{"compound": "CdAs2F12", "space_group": "P-1", "method": "ML-HSE06", "estimated band gap [eV]": 7.05}
{"compound": "calcium zinc phosphide (Ca2ZnP2)", "space_group": "Cmc21", "method": "ML-r2SCAN", "mean electron effective mass [m_e]": 0.41}
{"compound": "calcium indium phosphide (Ca3In2P4)", "space_group": "C2/c", "method": "ML-r2SCAN", "remark": "without LO-TO splitting", "highest zone-center phonon frequency [cm-1]": 332}
{"compound": "MgMo3S4", "space_group": "P-1", "system": "(100) surface, from the bulk band edges", "method": "ML-r2SCAN", "ionization energy [eV]": 4.75}
{"compound": "(001) Cr3PB4 surface", "space_group": "Pmmm", "method": "ML-RPBE", "adsorption energy of H by RPBE [eV]": -0.29}
{"compound": "Cs2Mg(SO4)2·6H2O", "space_group": "P21/c", "method": "ML-r2SCAN", "remark": "without LO-TO splitting", "highest zone-center phonon frequency [cm-1]": 3632}
{"compound": "magnesium technetium oxide (MgTcO3)", "space_group": "Pnma", "method": "ML-r2SCAN and HSE06", "electronic permittivity": 5.89}
{"compound": "ZnLiNaP2O7", "space_group": "Pmc21", "method": "ML-HSE06", "estimated band gap [eV]": 6.33}
{"compound": "AlSb", "space_group": "F-43m", "system": "Ir on Al's site, in the growth that favours it most", "method": "ML-r2SCAN+rVV10 with HSE06 band edges", "remark": "further charges may be stable", "formation energy with Fermi level in mid gap [eV]": 2.92}
{"compound": "film of crystalline Zr3WC4 on amorphous SiO2", "method": "ML-r2SCAN", "remark": "a learned potential made the glass; this method failed a lab check", "effective work function [eV]": 3.82}
{"compound": "film of Pt3Y on amorphous SiO2", "method": "ML-r2SCAN", "remark": "a learned potential made the glass; this method failed a lab check", "effective work function [eV]": 4.22}
{"compound": "scandium titanium nitride (ScTi7N8)", "space_group": "Fm-3m", "method": "ML-r2SCAN", "plasma frequency [eV]": 6.43}
{"compound": "Er/InP(110)", "method": "ML-r2SCAN", "interface energy [J/m²]": -3.74}
{"compound": "glassy Al0.34Ta0.33La0.33Ox", "method": "ML-HSE06", "remark": "a learned potential made the glass", "estimated gap with tail states [eV]": 5.20}
{"compound": "Sr4SiAs4", "space_group": "P-43n", "system": "neutral Sr vacancy defect (VSr), Sr-rich", "method": "ML-r2SCAN+rVV10", "formation energy [eV]": 4.82}
{"compound": "CuSe2 on AlGaSb2(001)", "method": "ML-r2SCAN", "interface energy [J/m²]": -0.28}
{"compound": "natrochalcite (Cu2NaH3S2O10)", "method": "ML-r2SCAN", "hole mass [m_e]": 6.6}
{"compound": "tetragonal GeO2(110) on top of half-Heusler ZrCoBi(100)", "method": "ML-r2SCAN+rVV10 with HSE06 band edges", "valence offset (film less substrate) [eV]": -2.96}
{"compound": "Sc2ZrP3", "space_group": "Pnma", "method": "ML-r2SCAN, from the Fermi surface", "mean plasma frequency [eV]": 4.14}
{"compound": "praseodymium platinum silicide (PrPt2Si)", "space_group": "Pnma", "system": "(011) surface plane", "method": "ML-r2SCAN", "work function [eV]": 2.62}
{"compound": "ZrK2Br4Cl2", "space_group": "R3m", "method": "ML-r2SCAN+rVV10", "hole mass [m_e]": 1.45}
{"compound": "barium erbium platinum oxide (BaEr2PtO5)", "space_group": "Pnma", "method": "ML-r2SCAN", "shear modulus [GPa]": 61}
{"compound": "glassy Sb–Se (26 at.% Sb and 74 at.% Se)", "method": "an ML model of a learned potential", "density [g/cm³]": 4.98}
{"compound": "amorphous Te73Ta27 oxide", "method": "ML-r2SCAN", "remark": "a learned potential made the glass", "static dielectric constant": 23.3}